About these data: all values are estimated by a machine-learned model of the named method and are neither calculated nor measured. Some random noise has been added.

The ML-estimated HSE06 result for the binding energy of the added interstitial of interstitial O attached to the dopant-decorated vacancy SeV in Si (remark: all defects neutral) is about 2.3 eV.
Q: What is the ML-estimated HSE06 trap binding energy (last interstitial only, all species neutral, positive if trapped) for germanium containing the Ti interstitial attached to the dopant-decorated vacancy C4V? A: 5.24 eV.
Evaluating the neutral complex binding energy for the nearest-neighbour pair of a single In atom replacing Si and vanadium at an interstitial site in silicon with ML-estimated HSE06 gives about 1.67 eV.
For a cluster of one S and three C substituted next to a vacancy in germanium, the total binding energy (neutral cluster relative to all its separate neutral parts, positive if bound) expected from ML-estimated HSE06 is 3.07 eV.
As for the Cr interstitial in the first coordination shell of Fe at a site normally held by Si in SiGe, the pair binding energy (energy of the isolated neutral defects minus that of the neutral pair) with ML-estimated HSE06 comes out at 2.5 eV.
The table lists the ML-estimated HSE06 capture energy (drop in energy on adding one neutral interstitial to the neutral cluster) for the Na_i defect bound to the dopant-decorated vacancy GeV in Si as 2.5 eV.
Within the ML-estimated HSE06 approximation, the neutral complex binding energy for the nearest-neighbour pair of N on a host lattice site and substitutional Br on the Si site in Si (Fd-3m) takes the value about 2.95 eV.
Applied to an interstitial Nb atom in the first coordination shell of the N_i defect in silicon, ML-estimated HSE06 gives the pair dissociation energy (energy needed to split the neutral pair into isolated neutral defects) as about 2.05 eV.
For the vacancy-centred Bi2V cluster in germanium after capturing one Mo atom in an interstitial position, the incremental binding energy (separate cluster and interstitial minus the combined complex, all neutral) at the ML-estimated HSE06 level of theory is about 1.7 eV.
The ML-estimated HSE06 prediction for the binding energy (cost of moving the two defects far apart, all species neutral) of one N atom in an interstitial position and Cr on a host lattice site side by side in silicon is 2.56 eV.
For the nearest-neighbour pair of the S interstitial and the Li_i defect in SiGe, ML-estimated HSE06 gives the pair stabilization energy (energy saved by combining two neutral defects into a neutral complex) as 0.7 eV.
The ML-estimated HSE06 number for the neutral-interstitial binding energy of one Au atom in an interstitial position bound to a complex of one vacancy and two Sb on adjoining lattice sites in germanium is 3.78 eV.
